ML estimates (not first-principles results)

Compound & Method & Remark & Result \\
\hline
a-Si₁₆.₁Al₁₄.₃Ta₄.₅O₆₅ & ML-r2SCAN & a learned potential made the glass & estimated gap with tail states 3.9 eV \\
amorphous Si51La37Sr12 oxynitride with 21% N & ML-HSE06 & a learned potential made the glass & estimated gap with tail states 4.4 eV \\
a-Mg₁₄.₈Si₁₄.₄La₁₀.₈O₅₉.₉ & ML-r2SCAN & a learned potential made the glass & estimated gap with tail states 4.3 eV \\
a-La–Si–Ti–O–N (22.3 at.% La, 13.2 at.% Si, 4.4 at.% Ti, 43.3 at.% O and 16.8 at.% N) & ML-r2SCAN & a learned potential made the glass & estimated gap with tail states 2.8 eV \\
a-Si₂₂.₂La₁₂.₂Sr₁.₄O₆₄.₂ & ML-r2SCAN & a learned potential made the glass & estimated gap with tail states 4.6 eV \\
a-AsSbTeSe (atomic ratio As:Sb:Te:Se = 17:11:30:42) & ML-r2SCAN+D3 & a learned potential made the glass & estimated bandgap without tail states 1.2 eV \\
a-Sc₂₇.₂Ta₆.₆Si₂.₉O₆₃.₂ & ML-HSE06 & a learned potential made the glass & estimated gap with tail states 5.1 eV \\
a-Si₃₁.₁Al₂.₇O₆₆.₂ & ML-r2SCAN & a learned potential made the glass & estimated gap with tail states 5.2 eV \\